Machine-learning estimates, not calculations

Crystal & Theory & Separation work [J m⁻²] \\
\hline
Cmcm Pd3Te2(010) on I41/amd Sn(100) & estimated r²SCAN+rVV10 & 1.72 \\
R-3 BaSnF6(01-12)/I4_1/a CaZnF4(001) stack & estimated r²SCAN+rVV10 & 0.78 \\